Calculated results with some random noise added

| Formula | Symmetry | Case | Method | Remark | Result |
|---|---|---|---|---|---|
| monoclinic ZrO2 | P21/c | Al on Zr's site next to Ga on Zr's site | approximate HSE06 | - | stabilization energy of the pair in Al_Zr(0) + Ga_Zr(0) → Al_Zr–Ga_Zr(0) 2.14 eV |
| wurtzite AlN | - | complex of Si at an Al site and Zn replacing an Al atom | approximate HSE06 | - | E_B (neutral) 5.33 eV |
| 4H-SiC | - | substitutional N on the C site and a vacancy on the C sublattice side by side | approximate HSE06 | - | complex binding energy, N_C(+1) + v_C(+1) → N_C–v_C(+2) -0.36 eV |
| HfZrO4 | Pc | complex of the O monovacancy and a vacancy on the Zr sublattice at nearest-neighbour separation, an ordered alloy | approximate HSE06 | the host may rearrange around v_O–v_Zr(+1); the host may rearrange around v_Zr(-1); v_Zr can rearrange into a lower defect | energy released by the reaction v_O(+2) + v_Zr(-1) → v_O–v_Zr(+1) 1.56 eV |
| polar orthorhombic HfO2 | - | H_i-H_i pair | approximate HSE06 | - | binding energy of the pair in charge state +2 -0.32 eV |
| In0.5Ga0.5As, with In and Ga in alternate (001) planes (the real alloy is mostly random) | - | nearest-neighbor pair of a missing Ga atom and the As vacancy | approximate HSE06 | v_Ga can rearrange into a lower defect | binding energy associated with v_As(+1) + v_Ga(-3) → v_As–v_Ga(-2) 1.42 eV |
| alpha-quartz SiO2 | P3221 | complex of Ge replacing a Si atom and interstitial Li | approximate HSE06 | - | pair binding energy (Ge_Si(0) + Li_i(+1) → Ge_Si–Li_i(+1)) 0.05 eV |